Learned estimates of DFT results for known or invented materials

At the ML-DFT-r2SCAN level, Li3Tm2SbS7 (space group P4/mmm) shows a hole mass (in the ab plane) of 0.68 m_e. At the ML-DFT-r2SCAN level, RbBa2Nb3O10 (space group P4/mmm) shows a hole mass (in the ab plane) of 2.01 m_e. At the ML-r²SCAN+rVV10 level, GdBr2F (space group P6_3/mmc) shows a hole mass (in the ab plane) of 2.16 m_e. According to ML-DFT-r2SCAN, Ga4Al2S9 (space group P-3c1) has a hole mass (in the ab plane) of 1.26 m_e.